* monoclinic TiS$_{3}$(001) covered by hexagonal NbSe$_{2}$(0001): ML-r2SCAN+rVV10 with HSE06 band edges (remark: this method failed a lab check) φ$_{Bn}$ 0.69 eV
* P63/mmc Hf2S(0001) on Pnma SnS(100): ML-r2SCAN+rVV10 with HSE06 band edges (remark: this method failed a lab check) φ$_{Bn}$ 0.29 eV